Machine-learning estimates, not calculations

{"compound": "sinoite (Si2N2O)", "system": "La–Na complex (La(Si)–Na(i))", "method": "ML-predicted hybrid DFT (HSE06)", "binding energy (positive if they attract) (Fermi level at the valence band's top) [eV]": 0.08}
{"compound": "wurtzite BeO", "space_group": "P6_3mc", "system": "La–W complex (LaBe–WBe)", "method": "ML-estimated hybrid DFT (HSE06)", "binding energy (positive if they attract) (La_Be(-1) + W_Be(-1) → La_Be–W_Be(-2)) [eV]": 2.32}
{"compound": "alpha-Al2O3", "space_group": "R-3c", "system": "Ca–Hf complex (CaAl–HfAl)", "method": "ML-hybrid DFT (HSE06)", "binding energy (positive if they attract) (Ca_Al(0) + Hf_Al(+1) → Ca_Al–Hf_Al(+1)) [eV]": 0.4}
{"compound": "InGaZnO4", "space_group": "P2/m", "system": "Mg on Ga's site next to interstitial F, an ordered alloy", "method": "estimated hybrid DFT (HSE06)", "binding energy (positive if they attract) (Fermi level at the conduction band's bottom) [eV]": -0.01}
{"compound": "bixbyite Y2O3", "system": "Lu–H complex (Lu(Y)–H(i))", "method": "ML-predicted hybrid DFT (HSE06)", "binding energy (positive if they attract) (Lu_Y(0) + H_i(+1) → Lu_Y–H_i(+1)) [eV]": 0.06}
{"compound": "h-BN", "system": "F–Mn complex (F(i)–Mn(i))", "method": "estimated hybrid DFT (HSE06)", "binding energy (positive if they attract) (Fermi level at the conduction band's bottom) [eV]": 0.54}
{"compound": "4H-SiC", "space_group": "P6_3mc", "system": "F–Li complex (F(i)–Li(i))", "method": "ML-hybrid DFT (HSE06)", "binding energy (positive if they attract) (between neutral defects) [eV]": 4.23}
{"compound": "tetragonal rutile SnO2", "system": "Y–Cl complex (Y(Sn)–Cl(i))", "method": "ML-predicted hybrid DFT (HSE06)", "binding energy (positive if they attract) (Y_Sn(-1) + Cl_i(+1) → Y_Sn–Cl_i(0)) [eV]": 0.95}
{"compound": "zinc-blende GaSb", "space_group": "F-43m", "system": "As–vacancy complex (AsGa–VSb)", "method": "surrogate hybrid DFT (HSE06)", "binding energy (positive if they attract) (As_Ga(0) + v_Sb(-1) → As_Ga–v_Sb(-1)) [eV]": 1.14}
{"compound": "CaF2", "space_group": "Fm-3m", "system": "Cd–Cl complex (Cd(Ca)–Cl(i))", "method": "surrogate hybrid DFT (HSE06)", "binding energy (positive if they attract) (Cd_Ca(-2) + Cl_i(-1) → Cd_Ca–Cl_i(-3)) [eV]": -0.23}
{"compound": "alpha-quartz SiO2", "system": "F–K complex (F(O)–K(i))", "method": "ML-hybrid DFT (HSE06)", "binding energy (positive if they attract) (between neutral defects) [eV]": 4.34}
{"compound": "ZB InP", "system": "F–N complex (FP–NP)", "method": "ML-hybrid DFT (HSE06)", "binding energy (positive if they attract) (F_P(+1) + N_P(0) → F_P–N_P(+1)) [eV]": 0.31}
{"compound": "HfZrO4", "space_group": "Pc", "system": "W–vacancy complex (WHf–VO), ordered arrangement of the alloy atoms", "method": "ML-predicted hybrid DFT (HSE06)", "binding energy (positive if they attract) (W_Hf(+2) + v_O(+2) → W_Hf–v_O(+4)) [eV]": -0.09}
{"compound": "Ge-I", "system": "Te–Li complex (Te(Ge)–Li(i))", "method": "surrogate hybrid DFT (HSE06)", "binding energy (positive if they attract) (between neutral defects) [eV]": 0.06}
{"compound": "zinc-blende CdTe", "space_group": "F-43m", "system": "K–H complex (K(Cd)–H(i))", "method": "estimated hybrid DFT (HSE06)", "binding energy (positive if they attract) (between neutral defects) [eV]": 2.17}
{"compound": "2H-MoS2", "space_group": "P63/mmc", "system": "Se on S's site next to interstitial Na", "method": "ML-hybrid DFT (HSE06)", "binding energy (positive if they attract) (Se_S(0) + Na_i(+1) → Se_S–Na_i(+1)) [eV]": -0.06}
{"compound": "monoclinic HfO2", "space_group": "P21/c", "system": "interstitial Be next to interstitial Li", "method": "ML-estimated hybrid DFT (HSE06)", "binding energy (positive if they attract) (Be_i(+2) + Li_i(+1) → Be_i–Li_i(+3)) [eV]": -0.27}
{"compound": "monoclinic ZrO2", "space_group": "P2_1/c", "system": "Ca–Si complex (CaZr–SiO)", "method": "ML-hybrid DFT (HSE06)", "binding energy (positive if they attract) (between neutral defects) [eV]": 4.86}
{"compound": "bixbyite In2O3", "space_group": "Ia-3", "system": "P on In's site next to a vacancy of O", "method": "ML-estimated hybrid DFT (HSE06)", "binding energy (positive if they attract) (P_In(+2) + v_O(+2) → P_In–v_O(+4)) [eV]": -0.2}
{"compound": "wurtzite ZnO", "system": "Ag–Cr complex (Ag(Zn)–Cr(i))", "method": "ML-hybrid DFT (HSE06)", "binding energy (positive if they attract) (Fermi level at mid-gap) [eV]": 1.71}
{"compound": "2H-WS2", "space_group": "P63/mmc", "system": "Li on W's site next to Te on S's site", "method": "ML-hybrid DFT (HSE06)", "binding energy (positive if they attract) (Li_W(-2) + Te_S(0) → Li_W–Te_S(-2)) [eV]": 0.63}
{"compound": "diamond cubic Si", "space_group": "Fd-3m", "system": "Ag on Si's site next to Ag on Si's site", "method": "estimated hybrid DFT (HSE06)", "binding energy (positive if they attract) (Ag_Si(-1) + Ag_Si(-1) → Ag_Si–Ag_Si(-2)) [eV]": 1.55}
{"compound": "hexagonal La2O3", "system": "Cd–F complex (CdLa–FO)", "method": "ML-hybrid DFT (HSE06)", "binding energy (positive if they attract) (Fermi level at mid-gap) [eV]": 0.41}
{"compound": "wurtzite GaN", "space_group": "P6_3mc", "system": "Fe–Mn complex (FeGa–MnGa)", "method": "estimated hybrid DFT (HSE06)", "binding energy (positive if they attract) (Fe_Ga(0) + Mn_Ga(-1) → Fe_Ga–Mn_Ga(-1)) [eV]": 0.22}